Learned estimates of DFT results for materials that may not exist

Formula, Space group, Method, Remark, Estimated band-gap energy [eV]
CsK2Au3P2, R-3m, ML-HSE06 with spin-orbit coupling, -, 1.51
thallium potassium mercury fluoride TlKHgF6, "P3m1, no. 156", ML-HSE06, -, 3.54
rubidium aluminum molybdate, "P-3m1, no. 164", ML-HSE06, -, 5.54
Ta-Ni-Pd compound Ta4Ni9Pd3, "R3m, no. 160", ML-HSE06, -, 0.00
C16H14CaN2O4, "C2/c, no. 15", ML-HSE06, -, 4.01
CSiO4, "Cmcm, no. 63", ML-HSE06, -, 7.35
Ru2TaO5N, I41md, ML-HSE06, -, 1.18
LuInO3, P63cm, ML-G0W0 with spin-orbit coupling, -, 3.77
sodium phosphide, "P63/mmc, no. 194", ML-GW (G0W0@r²SCAN), -, 1.48
C12H28BrN, "C2/m, no. 12", ML-HSE06, -, 6.19
Sn2Cu2NpS4, C2/m, ML-HSE06, -, 1.13
Sr4TiCdTe4O13, "P-1, no. 2", ML-HSE06, -, 2.71
MnAlBO4, "Pnma, no. 62", ML-HSE06, -, 5.13
Fe-Cu-Al compound FeCu2Al7, "P4/mnc, no. 128", ML-HSE06, -, 0.00
LuBiSb6O12, "C2, no. 5", ML-HSE06, -, 3.51
C14H18Li2I4N2, "P21/c, no. 14", ML-HSE06, -, 2.82
cerium(IV) germanate, "I41/amd, no. 141", ML-HSE06, -, 3.47
C10H6BrNO2, "P-1, no. 2", ML-HSE06, -, 3.10
Ca5Si2O8F2, P21/c, ML-HSE06, -, 6.43
Na2Te7RhI3Br6, "R-3, no. 148", ML-HSE06, -, 1.84
Be2Ga6Ge3B2O20, "P-1, no. 2", ML-HSE06, -, 5.18
copper cadmium gallium selenide CuCdGaSe3, "Cm, no. 8", ML-GW (G0W0@r²SCAN), -, 0.49
AcIn17B6O36, "P-1, no. 2", ML-HSE06, -, 3.36
Ba17YCu6O36, C2/m, ML-HSE06, -, 0.09
indium tin fluoride InSnF3, "Cmcm, no. 63", ML-HSE06, -, 2.06
Ca2Al3CdIn3O12, "Cmcm, no. 63", ML-HSE06+D3, -, 3.87
C6H10Ge2O4, "Ibam, no. 72", ML-HSE06, -, 5.10
Tm9Al17Si2O43, "Cm, no. 8", ML-HSE06, 4f levels left out, 6.20
rubidium lead neptunium sulfide Rb3Pb2NpS6, "C2/m, no. 12", ML-GW (G0W0@HSE06), -, 1.80
silver tantalum tungsten oxide AgTaWO6, "R3, no. 146", ML-HSE06, -, 3.32
pyrochlore gadolinium ruthenate, -, ML-HSE06, -, 1.49
C18H16Cl2B4Pd, "P-1, no. 2", ML-HSE06, -, 3.05